Pd3Sb2Se8 (Pbam, #55) / ML-r2SCAN / G-modulus: 11.1 GPa
ZnHf3(PO4)4 (Pm) / ML-r2SCAN+U / G-modulus: 43.3 GPa